Values estimated by a neural network for known or invented materials:

ML-r2SCAN+rVV10 gives monoclinic RbScP2SeS6 (space group C2) a CBM effective mass of 1.16 m_e.
ML-r2SCAN+rVV10 gives monoclinic PtAuSe4 (space group C2/m) a plasma frequency of 4.12 eV.
ML-r2SCAN+rVV10 with HSE06 band edges gives orthorhombic Cs2Se3(010) deposited on orthorhombic ScAlN2(010) [wurtzite (10-10)], coincidence cell 3 a barrier height for holes going from the film to the substrate of -0.19 eV.
ML-HSE predicts that glassy SiScTaOx (Si:Sc:Ta = 54:25:21) (remark: a learned potential made the glass) has a predicted E_g including tail states of 5.26 eV.
ML-r2SCAN with HSE06 band edges predicts that an In antisite on the Al site (InAl) in monoclinic Al21In8Ga3P32 (space group C2/c) (growth conditions most conducive to defect formation) (remark: further charges may be stable) has an energy of defect formation with the Fermi level at the gap centre of 0.01 eV.
ML-HSE predicts that an Al atom occupying a Be lattice site (AlBe) in tetragonal Ag2BeSiSe4 (space group I-4) (remark: further charges may be stable) has a (+/0) level relative to the valence band maximum of 2.45 eV.
ML-r²SCAN gives a-HfO2 with a crystalline Mo3Sr overlayer (remark: a learned potential made the glass; this method failed a lab check) an effective work function (EWF) of 3.39 eV.
ML-r²SCAN predicts that a (01-11) slab of trigonal Zn4Hf3ThN8 (space group P3m1) has a specific surface energy of 1.32 J m-2.
ML-r2SCAN+rVV10 gives amorphous Zn54In34Ga8Ge4 oxide (remark: a learned potential made the glass) a Young modulus of 99 GPa.
ML-r²SCAN predicts that hexagonal TaBN (space group P6_3/mmc) has a bulk modulus B_0 of 345 GPa.
ML-r²SCAN gives a (001) slab of monoclinic Sc2Ir2Al (space group C2/c) a WF of 3.61 eV.
ML-r²SCAN predicts that monoclinic GdBiO3 (space group C2/c) has an effective mass of a hole (m*_h) of 5.5 m_e.
ML-r²SCAN predicts that a-SiO2 with a NiSc overlayer (remark: a learned potential made the glass) has an unrelaxed W_ad of 2.37 J m-2.
ML-r²SCAN predicts that SnIn4 (space group Cmcm) has a bulk modulus B_0 of 41.0 GPa.
ML-r²SCAN predicts that the neutral O vacancy (VO) in rhombohedral Cd2GaTaO6 (space group R-3) (in the oxygen-rich limit) has a ΔE_f of 4.87 eV.
ML-r²SCAN predicts that orthorhombic Bi2Sn3S7 (space group P2_12_12) has an optical permittivity ε_opt of 11.0.